Surrogate-model predictions

formula & space group & case & functional & remark & result \\
\hline
aluminum nitride & - & pair made of a substitutional Mn impurity at the Al site and an Al-site vacancy (MnAl–VAl) & surrogate DFT-HSE06 & - & binding energy of the complex (positive means attraction) for (Mn$_{Al}$–V$_{Al}$)$^{+2}$ from Mn$_{Al}^{+1}$ + V$_{Al}^{+1}$ 0.38 eV \\
gallium nitride & - & Ru interstitial migration, q = +4 & ML-DFT-HSE06 & - & migration barrier 2.27 eV \\
tetragonal STO & - & As interstitial migration, q = +5 & ML-DFT-HSE06 & - & migration barrier 1.88 eV \\
monoclinic ZrO2 & P21/c & N on O's site next to interstitial Cl & ML-DFT-HSE06 & shallow levels aren't counted & (+2/0) defect level above the top of the valence band 1.9 eV \\
bixbyite scandia & - & As interstitial migration, q = +5 & ML-predicted DFT-HSE06 & - & migration barrier 2.2 eV \\
gallium phosphide & - & pair made of interstitial F and interstitial N (F$_{i}$–N$_{i}$) & ML-DFT-HSE06 & - & binding energy of the complex (positive means attraction) for (F$_{i}$–N$_{i}$)$^{-2}$ from F$_{i}^{-1}$ + N$_{i}^{-1}$ 0.1 eV \\
Cu2O & Pn-3m & F on O's site next to interstitial N & ML-predicted DFT-HSE06 & - & binding energy of the complex (positive means attraction) for (F$_{O}$–N$_{i}$)$^{+1}$ from F$_{O}^{+1}$ + N$_{i}^{0}$ 0.98 eV \\
orthorhombic disilicon dinitride oxide & - & Ag interstitial migration, q = +2 & ML-DFT-HSE06 & - & migration barrier 0.69 eV \\
bixbyite indium(III) oxide & - & pair made of a substitutional C impurity at the O site and a substitutional S impurity at the O site (CO–SO) & surrogate DFT-HSE06 & shallow levels aren't counted & (+4/+2) defect level above the top of the valence band 1.99 eV \\
zinc-blende SiGe & F-43m & N on Ge's site next to interstitial Ni, an ordered alloy & ML-predicted DFT-HSE06 & - & binding energy of the complex (positive means attraction) for (N$_{Ge}$–Ni$_{i}$)$^{-1}$ from N$_{Ge}^{-1}$ + Ni$_{i}^{0}$ 0.87 eV \\
monoclinic hafnia & P2$_{1}$/c & pair made of a substitutional Zr impurity at the Hf site and interstitial Ni (Zr$_{Hf}$–Ni$_{i}$) & surrogate DFT-HSE06 & - & binding energy of the complex (positive means attraction) for neutral defects 0.11 eV \\
alpha-Al2O3 & R-3c & Fe on Al's site next to La on Al's site & ML-estimated DFT-HSE06 & shallow levels aren't counted & (+3/+2) defect level above the top of the valence band 0.05 eV \\